Surrogate-model predictions

The Ti_Hf-Cuᵢ complex in m-HfO₂ was studied in ML-predicted HSE06, where its E_bind ((Ti_Hf-Cuᵢ)• from Ti_Hf× + Cuᵢ•, energy released on pairing) equals 0.41 eV.